Neural-network predictions for known or invented materials:

Calculations on CsSrPSe4 [R-3] with ML-r²SCAN+rVV10 yield a valence-band hole effective mass of 1.82 m0. Calculations on the Hg0.5625Zn0.4375S/GaAs heterojunction (substrate: InP(001)) with ML-HSE06+SOC (remark: this method failed a lab check) yield a CBO (GaAs relative to Hg0.5625Zn0.4375S) of 0.48 eV. With ML-r2SCAN meta-GGA, we obtain for Ag and Cd on each other's sites in BaAg4Cd [P6/mmm] (charge: 0) a site-exchange energy for two neighboring atoms of 0.11 eV. With ML-r²SCAN+rVV10, we obtain for monolayer Bi2Te3 on HfSiS an unrelaxed separation energy per unit area of 0.30 J/m2.